Properties predicted by machine learning for known or invented materials (not calculations):

According to ML-r2SCAN meta-GGA, KIn2TlBr4 (P2/m, no. 10) has a r2SCAN gap without the coupling of 1.91 eV.
At the ML-r2SCAN meta-GGA level, MgMn3Se4 (P-43m, no. 215) shows a r2SCAN gap without the coupling of 2.34 eV.
At the ML-r2SCAN meta-GGA level, CdBi4Se5S2 (C2/m, no. 12) shows a r2SCAN gap without the coupling of 0.88 eV.
According to ML-r2SCAN meta-GGA, ZrCl2 (R3m, no. 160) has a r2SCAN gap without the coupling of 1.03 eV.
At the ML-r2SCAN meta-GGA level, KTlCdBr4 (I4mm, no. 107) shows a r2SCAN gap without the coupling of 3.42 eV.
According to ML-r2SCAN meta-GGA, C19Sr16INO (P21) has a r2SCAN gap without the coupling of 1.24 eV.
At the ML-r2SCAN meta-GGA level, CsSbO3 (R-3, no. 148) shows a r2SCAN gap without the coupling of 3.50 eV.
At the ML-r2SCAN meta-GGA level, (NSe2)(PF6) (C2/m, no. 12) shows a r2SCAN gap without the coupling of 1.98 eV.
According to ML-r2SCAN meta-GGA, ScSeS (P63mc, no. 186) has a r2SCAN gap without the coupling of 0.38 eV.
At the ML-r2SCAN meta-GGA level, GdGe26Si26P (R3m, no. 160) shows a r2SCAN gap without the coupling of 0.51 eV.
According to ML-r2SCAN meta-GGA, C8H7BaClO5 (P-1, no. 2) has a r2SCAN gap without the coupling of 3.57 eV.
At the ML-r2SCAN meta-GGA level, C18H18OZr (P1) shows a r2SCAN gap without the coupling of 3.24 eV.